Machine-learning estimates, not calculations

| Formula | Method | Remark | Result |
|---|---|---|---|
| R3m NiS(10-11) on P3121 AlPO4(0001) | ML-estimated r2SCAN+rVV10 | this method failed a lab check: work of separation | work of interfacial separation 0.82 J m-2 |
| bcc Ta (100)/tetragonal Rb2HgO2 (101) interface | ML-estimated r2SCAN+rVV10 | this method failed a lab check: work of separation | work of interfacial separation 2.14 J m-2 |
| tetragonal KGa3 (112)/cubic ZnGa2O4 (100) interface | ML-estimated r2SCAN+rVV10 | - | work of interfacial separation 1.52 J m-2 |
| hexagonal HfB2 (11-20)/rhombohedral LaAlO3 (01-12) interface | ML-estimated r2SCAN+rVV10 | this method failed a lab check: work of separation | work of interfacial separation 2.6 J m-2 |
| brownmillerite Ba2In2O5 (100)/rhombohedral RbTmO2 (0001) interface | ML-estimated r2SCAN+rVV10 | - | work of interfacial separation 0.64 J m-2 |
| antifluorite Mg2Si (110)/tetragonal AgInSe2 (101) interface | ML-estimated r2SCAN+rVV10 | - | work of interfacial separation 1.07 J m-2 |
| cubic Li2AgSb (110)/rhombohedral SrZrN2 (10-14) interface | ML-estimated r2SCAN+rVV10 | - | work of interfacial separation 0.84 J m-2 |
| cubic ScAl3 (100)/hexagonal LaGa2 (10-12) interface | ML-estimated r2SCAN+rVV10 | - | work of interfacial separation 1.92 J m-2 |
| YB-terminated aluminium diboride-type YB2 (11−21)–Ag (111) interface | ML-estimated r2SCAN+rVV10 | this method has passed no lab check, and failed one on pairs that react | work of separation (WoS) 1.83 J m-2 |
| wurtzite-type GaN (10−10)–CoAl (110) interface | ML-estimated r2SCAN+rVV10 | this method failed its lab check | work of separation (WoS) 2.22 J m-2 |
| Cmmm Nb5B6(010) on Pm-3m Pd3Sn(100) | ML-estimated r2SCAN+rVV10 | - | work of interfacial separation 4.47 J m-2 |
| fcc Cu (100)/half-Heusler TaRuSb (110) interface | ML-estimated r2SCAN+rVV10 | this method failed a lab check: work of separation | work of interfacial separation 3.18 J m-2 |
| orthorhombic CuTe (001)/ferroelectric orthorhombic HfO2 (100) interface | ML-estimated r2SCAN+rVV10 | this method failed a lab check: work of separation | work of interfacial separation 0.31 J m-2 |
| Rh(001) on C(111) (diamond structure) | ML-estimated r2SCAN+rVV10 | this method failed its lab check | work of separation (WoS) 2.89 J m-2 |
| rutile-type RuO2 (100)–Sr (111) interface | ML-estimated r2SCAN+rVV10 | this method has passed no lab check, and failed one on pairs that react | work of separation (WoS) 3.24 J m-2 |
| tetragonal ZrAl3 (001)/cubic CaS (100) interface | ML-estimated r2SCAN+rVV10 | this method failed a lab check: work of separation | work of interfacial separation 1.29 J m-2 |
| tetragonal CuAu (101)/orthorhombic ZrPtGe (001) interface | ML-estimated r2SCAN+rVV10 | - | work of interfacial separation 2.76 J m-2 |
| Ruddlesden-Popper Ba2ZrS4 (001)/cubic Cs2TeBr6 (100) interface | ML-estimated r2SCAN+rVV10 | - | work of interfacial separation 0.18 J m-2 |
| hexagonal Ta2GaC (0001)/A15 Nb3Au (100) interface | ML-estimated r2SCAN+rVV10 | - | work of interfacial separation 4.99 J m-2 |
| tetragonal HgCdTe2 (001) [zincblende (100)]/trirutile MgTa2O6 (100) interface | ML-estimated r2SCAN+rVV10 | - | work of interfacial separation 0.37 J m-2 |
| Pnma Pd3B(001) on P63mc ZnO(11-20) | ML-estimated r2SCAN+rVV10 | this method failed a lab check: work of separation | work of interfacial separation 1.72 J m-2 |
| tetragonal CuAl2 (101)/hexagonal Cd (0001) interface | ML-estimated r2SCAN+rVV10 | - | work of interfacial separation 1.36 J m-2 |
| cubic HfN (100)/rhombohedral BaTiF6 (10-10) interface | ML-estimated r2SCAN+rVV10 | this method failed a lab check: work of separation | work of interfacial separation 1.37 J m-2 |
| B2 TbMg (111)/tetragonal TiAl3 (101) interface | ML-estimated r2SCAN+rVV10 | - | work of interfacial separation 2.65 J m-2 |